According to ML-r2SCANh, SnLaS₃ in P2₁/c, no. 14 has an estimated Eg of 2.21 eV.
According to ML-r2SCAN+rVV10, Ti₆CdS₄ in Cmcm, no. 63 has an estimated Eg of 0.00 eV.
According to ML-r²SCAN, ZrMgY₂N in R3̄m, no. 166 has an estimated Eg of 0.00 eV.
According to ML-r²SCAN, ThCeO₄ in Fd3̄m, no. 227 has an estimated Eg of 2.17 eV.
At the ML-r²SCAN level, InRuLa in Pnma, no. 62 shows an estimated Eg of 0.00 eV.
According to ML-r²SCAN, Pd₂Ca₈S in Cm, no. 8 has an estimated Eg of 0.00 eV.
At the ML-r²SCAN level, Sn₂Co₄Ga₇ScGe₆ in I4/mmm, no. 139 shows an estimated Eg of 0.00 eV.
At the ML-r²SCAN level, Ti2Mo5 in R-3m shows an estimated Eg of 0.00 eV.
According to ML-r²SCAN, ORe in R3̄m, no. 166 has an estimated Eg of 0.00 eV.
According to ML-r²SCAN, NiGdSi₃ in Cmmm, no. 65 has an estimated Eg of 0.00 eV.
According to ML-r2SCAN+rVV10, ordered SnTe₀.₂₅S₀.₇₅ in Pm, no. 6 has an estimated Eg of 0.65 eV.
According to ML-r²SCAN, TcTlKF₆ in Pbcn, no. 60 has an estimated Eg of 2.73 eV.
At the ML-r2SCAN+U level, Rh₂Al₃LuO₁₀ in P1, no. 1 shows an estimated Eg of 0.23 eV.
According to ML-r²SCAN, PdAl₃Ti₂Hf in Cmcm, no. 63 has an estimated Eg of 0.00 eV.
At the ML-r²SCAN level, Al₆Ga₅Zn in C2/m, no. 12 shows an estimated Eg of 0.00 eV.
According to ML-r²SCAN, CrLa₂O₄ in I4/mmm, no. 139 has an estimated Eg of 0.00 eV.
At the ML-r²SCAN level, Pd12Pt5Au in C2/m shows an estimated Eg of 0.00 eV.
At the ML-r²SCAN level, lanthanum disilicate (La₂Si₂O₇) in P2₁/m, no. 11 shows an estimated Eg of 5.46 eV.
At the ML-r2SCAN+rVV10 level, Ba₂Sb₂Se₇ in Imma, no. 74 shows an estimated Eg of 0.00 eV.
According to ML-PBEsol, NbCsTeO₆ in C2, no. 5 has an estimated Eg of 2.23 eV.
At the ML-r2SCAN+rVV10 level, NbZn₄Ca₁₁Te₁₆ in Fmm2, no. 42 shows an estimated Eg of 0.49 eV.
At the ML-r²SCAN level, Cd₃ScY₃Na₃F₂₁ in P1, no. 1 shows an estimated Eg of 5.85 eV.
According to ML-r²SCAN, Tl2Ca3Cl8 in C2/m has an estimated Eg of 4.97 eV.
According to ML-r2SCAN+rVV10, Y₂SbO₅ in P1, no. 1 has an estimated Eg of 2.48 eV.